Formula  Space group  Method  Static εr
Ca2TeAt2  #164  ML-r2SCAN and r2SCAN+rVV10  8.4
MnLa2BaO5  #140  ML-r2SCANh  31.0